A fitted model's guesses for possibly hypothetical materials (not first-principles results)

crystal & space group & case & theory & result \\
\hline
PdTeO3 & #12 & (20-1) slab & an ML model of the study of adsorption in HSE06 (starting from r²SCAN+rVV10's structures) & E_ads of CO (HSE06) -0.52 eV \\
Mn2VGe & #51 & (001) slab & ML-BEEF-vdW, on RPBE's structures & energy of adsorption Ead of nitrogen at the BEEF-vdW level -0.82 eV \\
Na2Cr2PuS6 & #12 & (001) slab & ML-r2SCAN & r2SCAN-calculated sulfur adsorption energy ΔE_S 0.15 eV \\
Li4LaTe4 & #164 & (0001) slab & ML-RPBE & E_ads(S) from RPBE 0.50 eV \\